Estimates, from a fitted model

For each compound: ML-estimated linear expansion coefficient [10⁻⁶/K]; ML-estimated atomic volume Ω [Å³ per atom]; ML-estimated melting point [K]; ML-estimated heat conductivity [W/(m K)]
Gd<sub>2</sub>SiS<sub>4</sub>: 12.0 22.1 1644 1.2
AgCoSe<sub>2</sub>: 11.7 18.99 1083 4.4
Zr<sub>54</sub>Os<sub>17</sub>: 7.9 20.6 1890 10
Ni<sub>0.1</sub>Zn<sub>0.9</sub>O: 5.6 11.74 1955 12
SrMgV2O7: 8.0 13.23 1315 2.1
In<sub>0.03</sub>Al<sub>0.97</sub>As: 4.4 22.8 1820 32
ZrBr<sub>4</sub>: 29.2 33.3 593 0.9
NdGeTaO<sub>6</sub>: 5.9 12.82 1941 2.9